Machine-learning estimates, not calculations

A C–Si defect pair (C_Hf–Si_O) in HfO2 (space group Pca2_1) was studied in estimated HSE06 hybrid DFT (remark: shallow levels aren't counted), where its (0/2-) defect level above the top of the valence band equals 3.55 eV.